ML estimates.

ML-r2SCAN+U run on monoclinic Cd3MnO4 (cadmium manganese oxide) (No. 12) finished: bulk modulus = 145 GPa
ML-r²SCAN run on monoclinic intermetallic Y8CuIn2 (No. 12) finished: bulk modulus = 50.0 GPa
ML-r²SCAN run on rhombohedral intermetallic YPdIn4 (No. 160) finished: bulk modulus = 71 GPa
ML-r²SCAN run on trigonal Na3Si2B6 (No. 164) finished: bulk modulus = 62 GPa
ML-r2SCAN+rVV10 run on Li3BiO3 (R-3) finished: bulk modulus = 54 GPa
ML-r²SCAN run on tetragonal Sr4Zr3Zn8Ga4Ge (No. 107) finished: bulk modulus = 63 GPa
ML-r²SCAN run on PrIr2Si2 (Pnma) finished: bulk modulus = 175 GPa
ML-r²SCAN run on hexagonal intermetallic Al2ZrIn (No. 194) finished: bulk modulus = 96 GPa
ML-r²SCAN run on trigonal intermetallic Ti6Ga6Fe3Co (No. 164) finished: bulk modulus = 128 GPa
ML-r²SCAN run on CaPd9Sb2 (P4/mmm) finished: bulk modulus = 143 GPa
ML-r2SCAN+rVV10 run on orthorhombic Ca2Sn3PS6 (No. 61) finished: bulk modulus = 45.3 GPa
ML-r²SCAN run on tetragonal intermetallic CaRhIrMn2 (No. 119) finished: bulk modulus = 104 GPa
ML-r²SCAN run on BaCo3Ge3Pb2 (Pmmn) finished: bulk modulus = 54 GPa
ML-r²SCAN run on tetragonal Ti2MnPtC (titanium manganese platinum carbide) (No. 123) finished: bulk modulus = 182 GPa
ML-r²SCAN run on orthorhombic Gd2Sc3Sn20Ge10 (gadolinium scandium tin germanide) (No. 65) finished: bulk modulus = 58 GPa
ML-r²SCAN run on SrLa9Ga21Co3 (Pmmm) finished: bulk modulus = 70 GPa
ML-r²SCAN run on rhombohedral C16H14O7 (No. 160) finished: bulk modulus = 12.1 GPa
ML-r²SCAN run on monoclinic Cs2MgSiO4 (No. 7) finished: bulk modulus = 56 GPa
ML-r2SCAN+rVV10 run on C14H12CdN4O5S2 (C2/c) finished: bulk modulus = 18.8 GPa
ML-r²SCAN run on orthorhombic intermetallic Mn5Fe6Al (No. 65) finished: bulk modulus = 126 GPa
ML-r²SCAN run on Zr5TiC6 (Cmmm) finished: bulk modulus = 234 GPa
ML-r²SCAN run on orthorhombic ZnPtS2 (zinc platinum sulfide) (No. 47) finished: bulk modulus = 99 GPa
ML-r²SCAN run on cubic YIr3B (yttrium iridium boride) (No. 221) finished: bulk modulus = 239 GPa
ML-r²SCAN run on tetragonal Y2NF3 (No. 122) finished: bulk modulus = 119 GPa